CuSn3 (P-4m2) by ML-r2SCAN+rVV10 -> bulk elastic modulus 61 GPa
La12Fe6Ga (Im-3), (310) surface by ML-r²SCAN -> specific surface energy 0.81 J/m²
largely disordered Y3Zn–a-Al2O3 interface by ML-r²SCAN (remark: a learned potential made the glass; this method failed a lab check) -> metal gate effective work function 3.32 eV
Ca3Al2 (C2/m, #12) by ML-GGA-PBEsol -> bulk elastic modulus 31.3 GPa